## K2Zn2Te3 (No. 14)
ML-DFT (r2SCAN) results
predicted energy gap: 2.1 eV